Predictions of a model fitted to DFT for materials that may not exist (not simulated directly)

Within ML-r2SCAN meta-GGA, Ag3Te3Rh5Se10 (P-4) is found to have a direction-averaged coefficient of linear thermal expansion (CLTE) at room temperature of 8 ppm/°C.

HfAl8C7 (R-3m) was studied in ML-r2SCAN meta-GGA, where its direction-averaged coefficient of linear thermal expansion (CLTE) at room temperature equals 6 ppm/°C.

Within ML-r2SCAN meta-GGA, CrSc3O6 (R-3) is found to have a direction-averaged coefficient of linear thermal expansion (CLTE) at room temperature of 6 ppm/°C.

Within ML-r2SCAN meta-GGA, Mn3B4 (Immm) is found to have a direction-averaged coefficient of linear thermal expansion (CLTE) at room temperature of 7 ppm/°C.

CaN2 (I4/mmm) was studied in ML-r2SCAN meta-GGA, where its direction-averaged coefficient of linear thermal expansion (CLTE) at room temperature equals 19 ppm/°C.

Within ML-r2SCAN meta-GGA, Sr5La2Al3Sn3 (Pma2) is found to have a direction-averaged coefficient of linear thermal expansion (CLTE) at room temperature of 14 ppm/°C.

Au6Zn2Si (P-1) was studied in ML-r²SCAN, quasi-harmonic to first order, where its mean linear thermal expansion coefficient at room temperature from r2SCAN equals 19 ppm/°C.

Within ML-r²SCAN+U, MnTiO3 (R-3) is found to have a direction-averaged coefficient of linear thermal expansion (CLTE) at room temperature of 8 ppm/°C.

Co6MnN3 (P63) was studied in ML-r2SCAN meta-GGA, where its direction-averaged coefficient of linear thermal expansion (CLTE) at room temperature equals 11 ppm/°C.

MnRh16Pt7 (Cm) was studied in ML-r²SCAN, quasi-harmonic to first order, where its mean linear thermal expansion coefficient at room temperature from r2SCAN equals 8 ppm/°C.

Within ML-r2SCAN meta-GGA, SiCuTe2O7 (Ama2) is found to have a direction-averaged coefficient of linear thermal expansion (CLTE) at room temperature of 8 ppm/°C.

Within ML-r²SCAN, quasi-harmonic to first order, Sc3Ti4Zn4Os (R3m) is found to have a mean linear thermal expansion coefficient at room temperature from r2SCAN of 10 ppm/°C.